Surrogate-model predictions

Calculations on the (Ta_Zr + Mn_i) complex in monoclinic ZrO2 in P21/c with estimated hybrid DFT (HSE06) yield an E_bind for Ta_Zr^{+} + Mn_i^{4+} ⇌ (Ta_Zr–Mn_i)^{5+} (energy cost of separating the pair) of -0.58 eV.

Calculations on the (Al_Hf + O_i) complex in HfO2 in Pca21 with ML-estimated hybrid DFT (HSE06) yield an E_bind for Al_Hf^{-} + O_i^{2-} ⇌ (Al_Hf–O_i)^{3-} (energy cost of separating the pair) of 0.2 eV.

With ML-hybrid DFT (HSE06), we obtain for the (Cu_Ga + Cl_i) complex in ZB GaAs an E_bind for neutral pair from neutral constituents (energy cost of separating the pair) of 1.42 eV.

With ML-estimated hybrid DFT (HSE06), we obtain for the (C_N + Ta_Si) complex in Si2N2O in Cmc21 an E_bind for n-type limit, EF = Ec (energy cost of separating the pair) of -0.7 eV.

Calculations on Cl on C's site next to interstitial N in 4H-SiC in P63mc with ML-predicted hybrid DFT (HSE06) yield an E_bind for p-type limit, EF = Ev (energy cost of separating the pair) of -0.91 eV.

With estimated hybrid DFT (HSE06), we obtain for La on B's site next to P on N's site in h-BN in P63/mmc an E_bind for La_B^{-} + P_N^{0} ⇌ (La_B–P_N)^{-} (energy cost of separating the pair) of 1.21 eV.

Calculations on the (Ca_Hf + Fe_Zr) complex in ZrHfO4 in Pc (an ordered alloy) with ML-estimated hybrid DFT (HSE06) yield an E_bind for Ca_Hf^{0} + Fe_Zr^{0} ⇌ (Ca_Hf–Fe_Zr)^{0} (energy cost of separating the pair) of 0.7 eV.

Calculations on Mo on Al's site next to Se on O's site in θ-Al2O3 in C2/m with ML-estimated hybrid DFT (HSE06) yield an E_bind for Mo_Al^{-} + Se_O^{0} ⇌ (Mo_Al–Se_O)^{-} (energy cost of separating the pair) of 0.82 eV.

Calculations on the (Li_i + O_i) complex in diamond-cubic Ge with ML-predicted hybrid DFT (HSE06) yield an E_bind for Li_i^{+} + O_i^{0} ⇌ (Li_i–O_i)^{+} (energy cost of separating the pair) of 0.38 eV.

Calculations on the (Mg_C + O_i) complex in diamond (C) with surrogate hybrid DFT (HSE06) yield an E_bind for Mg_C^{0} + O_i^{0} ⇌ (Mg_C–O_i)^{0} (energy cost of separating the pair) of 4 eV.

Calculations on the (Hf_Al + Cr_i) complex in wurtzite AlN in P63mc with ML-estimated hybrid DFT (HSE06) yield an E_bind for Hf_Al^{+} + Cr_i^{3+} ⇌ (Hf_Al–Cr_i)^{4+} (energy cost of separating the pair) of -1.51 eV.

Calculations on Fe on Ga's site next to Y on Ga's site in wurtzite GaN in P63mc with ML-predicted hybrid DFT (HSE06) yield an E_bind for EF = Ev + Eg/2 (energy cost of separating the pair) of 0.07 eV.

Calculations on Cu on Ga's site next to W on Ga's site in beta-Ga2O3 in C2/m with ML-predicted hybrid DFT (HSE06) yield an E_bind for EF = Ev + Eg/2 (energy cost of separating the pair) of 1.6 eV.

Calculations on the (Ga_Ce + W_Ce) complex in ceria (CeO2) in Fm-3m with surrogate hybrid DFT (HSE06) yield an E_bind for Ga_Ce^{+} + W_Ce^{2+} ⇌ (Ga_Ce–W_Ce)^{3+} (energy cost of separating the pair) of 0.4 eV.

With estimated hybrid DFT (HSE06), we obtain for the (Pt_Si + Fe_i) complex in diamond cubic Si in Fd-3m an E_bind for Pt_Si^{0} + Fe_i^{+} ⇌ (Pt_Si–Fe_i)^{+} (energy cost of separating the pair) of 0.71 eV.

Calculations on the (Cd_Si + v_Si) complex in α-quartz SiO2 in P3221 with estimated hybrid DFT (HSE06) yield an E_bind for Cd_Si^{0} + v_Si^{0} ⇌ (Cd_Si–v_Si)^{0} (energy cost of separating the pair) of 3.35 eV.